Calculated results with some random noise added

{"compound": "hafnon (HfSiO4)", "system": "nearest-neighbor pair of a Si vacancy and an O vacancy", "method": "approximate HSE06", "remark": "v_O–v_Si can rearrange into a lower defect; v_Si(-4) may not be converged; v_Si can rearrange into a lower defect", "binding energy (positive if they attract) (v_O(+1) + v_Si(-4) → v_O–v_Si(-3)) [eV]": 3.36}
{"compound": "monoclinic HfO2", "space_group": "P21/c", "system": "nearest-neighbor pair of indium on the hafnium site and aluminum in place of one hafnium atom", "method": "approximate HSE06", "remark": "the host may rearrange around Al_Hf–In_Hf(0)", "charge-conserving binding energy for Al_Hf(0) + In_Hf(0) → Al_Hf–In_Hf(0) [eV]": 1.96}
{"compound": "ZrO2", "space_group": "P21/c", "system": "+1 state of interstitial Ru atoms, monoclinic, unpaired electrons: 1", "method": "approximate HSE06", "long-range migration barrier (within the (1 0 0) plane) [eV]": 3.03}
{"compound": "germanium", "system": "vacancy of Ge next to interstitial Li", "method": "approximate HSE06", "remark": "the atom fills the vacancy", "transition level above valence band (-1/-2) [eV]": -0.42}